Source of all values: a machine-learned model estimating the named method's output, not calculations or measurements. Some random noise has been added.

For the Au(111)/VC(001) (rock salt structure) stack with C at a dose of 8.2e14 cm^-2 between the layers (remark: this method has passed no lab check, and failed one on pairs that react), the work of adhesion (energy per area to part the interface into relaxed surfaces, leaving the impurity where the energy is lower) at the ML-estimated r2SCAN+rVV10 level of theory is 1.0 J/m2.
In this work, the separation energy per unit area (after relaxation, impurity kept on the side that minimizes the energy) for the interface between W(110) and Si-ended Ti3SiC2(0001) (312 MAX structure) containing 4.9 C atoms per square nanometre (remark: this method has passed no lab check, and failed one on pairs that react) at the ML-estimated r2SCAN+rVV10 level is 4.0 J/m2.
What does ML-estimated r2SCAN give for the relaxed work of separation (cost per unit area of detaching the film, with the impurity on the more favourable face) of Bi(0001) on Ta-ended 211 MAX-type Ta2AlC(0001) with Cl at an areal density of 6.5 nm^-2 between them (remark: not checked against measurements)? about 0.1 J/m2.
System: TiN(001) bonded to ζ-Fe2N-type Mo2C(111) with F at 9.5 atoms per nm² in between (remark: this method has passed no lab check, and failed one on pairs that react); functional: ML-estimated r2SCAN+rVV10; work of separation (relaxed separated slabs minus the joined interface, per unit area, with the impurity on its preferred side): 1.69 J/m2.
